Properties predicted by machine learning for materials that may not exist (not first-principles results).

Mg2Sn2SbP3 [C2] by ML-r2SCAN+rVV10 and r2SCAN -> electron polaron effective mass 0.137 m0
TeMoS4 [P21] by ML-r2SCAN+rVV10 and r2SCAN -> electron polaron effective mass 0.97 m0